Surrogate-model predictions

Within surrogate r2SCAN+rVV10, the Zr-ended calcium zirconate (010) (orthorhombic perovskite type)/lanthanum(001) interface (remark: this method failed a lab check: a work of adhesion's change between two substrates) is found to have a reversible work per unit area to separate the interface into two free surfaces of 1.48 J/m^2. Fd-3m ZrW2(110) on P63/mcm Zr5Si3(10-10) was studied in surrogate r2SCAN+rVV10, where its work per unit area to separate the interface into two free surfaces equals 5.64 J/m^2. zinc orthostannate (001) [spinel (100)] deposited on indium nitride (11$\bar{2}$0) was studied in surrogate r2SCAN+rVV10, where its work per unit area to separate the interface into two free surfaces equals 1.93 J/m^2. Within surrogate r2SCAN+rVV10, Mo$_2$GaC(10$\bar{1}$2) deposited on lead(111) is found to have a work per unit area to separate the interface into two free surfaces of 1.82 J/m^2. Within surrogate r2SCAN+rVV10, P21/c Pd7Se2(001) on I4/mmm TiAl3(001) is found to have a work per unit area to separate the interface into two free surfaces of 4.16 J/m^2. Within surrogate r2SCAN+rVV10, iridium monosilicide (011) deposited on Ni$_3$Ge(100) is found to have a work per unit area to separate the interface into two free surfaces of 4.37 J/m^2. Cu(001) on TiC(001) (rock salt structure) was studied in surrogate r2SCAN+rVV10 (remark: this method has passed no lab check, and failed one on pairs that react), where its reversible work per unit area to separate the interface into two free surfaces equals 2.43 J/m^2. lithium hydroxide (001) deposited on Rb$_2$Se$_3$(010) was studied in surrogate r2SCAN+rVV10, where its work per unit area to separate the interface into two free surfaces equals 0.33 J/m^2. Within surrogate r2SCAN+rVV10, dimolybdenum carbide (101) deposited on calcium sulfate (100) (remark: this method failed a lab check: work of separation) is found to have a work per unit area to separate the interface into two free surfaces of 0.93 J/m^2. zirconium trisulfide (001) deposited on V$_2$MoO$_8$(010) was studied in surrogate r2SCAN+rVV10, where its work per unit area to separate the interface into two free surfaces equals 0.26 J/m^2. ditellurium pentoxide (001) deposited on zinc metasilicate (100) was studied in surrogate r2SCAN+rVV10, where its work per unit area to separate the interface into two free surfaces equals 1.08 J/m^2. Within surrogate r2SCAN+rVV10, Pm-3m TiRu(110) on P63mc BeO(10-10) (remark: this method failed a lab check: work of separation) is found to have a work per unit area to separate the interface into two free surfaces of 2.03 J/m^2. Within surrogate r2SCAN+rVV10, rhodium(110) deposited on lanthanum copper oxysulfide (001) (remark: this method failed a lab check: work of separation) is found to have a work per unit area to separate the interface into two free surfaces of 2.68 J/m^2. Within surrogate r2SCAN+rVV10, palladium diarsenide (111) deposited on Sb$_2$Te(0001) is found to have a work per unit area to separate the interface into two free surfaces of 1.04 J/m^2. Within surrogate r2SCAN+rVV10, bismuth(0001) deposited on nickel chloride (0001) (remark: this method failed a lab check: work of separation) is found to have a work per unit area to separate the interface into two free surfaces of 0.28 J/m^2. Within surrogate r2SCAN+rVV10, Fm-3m Ag(110) on I4/mcm Ni2B(101) is found to have a work per unit area to separate the interface into two free surfaces of 2.56 J/m^2. I-42m Cu2ZnGeSe4(101) on C2/c ZnSiO3(110) was studied in surrogate r2SCAN+rVV10, where its work per unit area to separate the interface into two free surfaces equals 0.69 J/m^2. BaPd(010) deposited on Nb$_3$Pt(100) was studied in surrogate r2SCAN+rVV10, where its work per unit area to separate the interface into two free surfaces equals 1.99 J/m^2. Within surrogate r2SCAN+rVV10, ditantalum silicide (211) deposited on tantalum nitride (10$\bar{1}$1) (P$\bar{6}$m2) is found to have a work per unit area to separate the interface into two free surfaces of 4.56 J/m^2. Within surrogate r2SCAN+rVV10, chrome carbide (101) deposited on terbium monotelluride (100) is found to have a work per unit area to separate the interface into two free surfaces of 2.18 J/m^2. Within surrogate r2SCAN+rVV10, the lead tungstate (001) (scheelite type)/aluminum(001) interface (remark: this method failed a lab check: a work of adhesion's change between two substrates) is found to have a reversible work per unit area to separate the interface into two free surfaces of 0.93 J/m^2. Within surrogate r2SCAN+rVV10, niobium-germanium(100) deposited on fcc cobalt(110) is found to have a work per unit area to separate the interface into two free surfaces of 3.95 J/m^2. Within surrogate r2SCAN+rVV10, zirconium disilicide (001) deposited on beryllium selenide (110) (remark: this method failed a lab check: work of separation) is found to have a work per unit area to separate the interface into two free surfaces of 0.62 J/m^2. Within surrogate r2SCAN+rVV10, Pm-3m ScPd3(100) on P21/c SrNb2O6(011) (remark: this method failed a lab check: work of separation) is found to have a work per unit area to separate the interface into two free surfaces of 1.02 J/m^2.